Surrogate-model predictions

With ML-predicted r²SCAN+rVV10, we obtain for pyrochlore Bi2Ru2O7 (110) on a cubic Nb3Pt (110) substrate an ideal work of separation (W_sep) of 4.76 J/m².
Calculations on cubic PtAl (110) on a trigonal GaPO4 (10-12) substrate with ML-predicted r²SCAN+rVV10 (remark: this method failed a lab check: work of separation) yield an ideal work of separation (W_sep) of 1.72 J/m².
Calculations on hexagonal Ti (0001) on a CsCl-type NdHg (111) substrate with ML-predicted r²SCAN+rVV10 yield an ideal work of separation (W_sep) of 2.78 J/m².
With ML-predicted r²SCAN+rVV10, we obtain for Im-3m Mo(110) on P63/mmc Na3P(10-10) (remark: this method failed a lab check: work of separation) an ideal work of separation (W_sep) of 1.63 J/m².
With ML-predicted r²SCAN+rVV10, we obtain for Ag(111) on TiO2(110) (brookite structure) (remark: this method failed a lab check: a work of adhesion's change between two substrates) a separation work of 0.71 J/m².
Calculations on cubic PrB6 (111) on a cubic LaSe (100) substrate with ML-predicted r²SCAN+rVV10 yield an ideal work of separation (W_sep) of 1.24 J/m².
Calculations on hexagonal YB2 (10-11) on an orthorhombic RuSb2 (101) substrate with ML-predicted r²SCAN+rVV10 (remark: this method failed a lab check: work of separation) yield an ideal work of separation (W_sep) of 2.45 J/m².
Calculations on orthorhombic Ca2SnO4 (010) on a cubic GaN (111)A substrate with ML-predicted r²SCAN+rVV10 yield an ideal work of separation (W_sep) of 2.75 J/m².